Machine-learning estimates, not calculations

{"formula": "monoclinic zirconia", "sg": "P21/c", "case": "H–As defect pair (H(i)–As(O))", "xc": "estimated HSE06 hybrid DFT", "remark": "shallow levels aren't counted", "(2+/0) transition level above the valence band [eV]": 2.29}
{"formula": "hexagonal boron nitride", "case": "Cl–Mo defect pair (Cl(i)–Mo(B))", "xc": "surrogate HSE06 hybrid DFT", "complex binding energy (energy cost of separating the pair) for (Mo(B)–Cl(i))^+ from Mo(B)^0 + Cl(i)^+ [eV]": 1.69}
{"formula": "monoclinic hafnium oxide", "case": "Y–Mo defect pair (Y(Hf)–Mo(Hf))", "xc": "ML-HSE06 hybrid DFT", "complex binding energy (energy cost of separating the pair) for (Mo(Hf)–Y(Hf))^+ from Mo(Hf)^2+ + Y(Hf)^- [eV]": 0.57}
{"formula": "α-Al2O3", "sg": "R-3c", "case": "Lu on Al's site next to a vacancy of Al", "xc": "ML-HSE06 hybrid DFT", "remark": "shallow levels aren't counted", "(2+/+) double donor level above the valence band [eV]": 0.66}